Surrogate-model predictions

[surrogate HSE06] α-quartz SiO2 (P3221), 1NN complex of K at an interstitial site with a single Li interstitial: complex binding energy with E_F at mid-gap = -1.02 eV
[ML-predicted HSE06] Hf0.5Zr0.5O2 in hafnia's polar orthorhombic form, with Hf and Zr in alternate (001) planes, first-neighbour pair formed by Re at a site normally held by Zr and La substituting for Hf: stabilization energy of the pair in La_Hf(-1) + Re_Zr(+2) → La_Hf–Re_Zr(+1) = 0.53 eV